Estimated by a model fitted to DFT

P42/mnm CoGa3(100) on Fm-3m Xe(100) | estimated r²SCAN+rVV10 (remark: this method failed a lab check: work of separation) | separation work 0.22 J m⁻²
MgSe<sub>2</sub> (100) grown on CuNbO<sub>3</sub> (110) | estimated r²SCAN+rVV10 | separation work 1.03 J m⁻²
La<sub>10</sub>Si<sub>8</sub>O<sub>3</sub> (10-10) grown on K<sub>2</sub>Se (111) | estimated r²SCAN+rVV10 (remark: this method failed a lab check: work of separation) | separation work 0.6 J m⁻²
BAs (110) grown on RuSi (110) | estimated r²SCAN+rVV10 | separation work 2.52 J m⁻²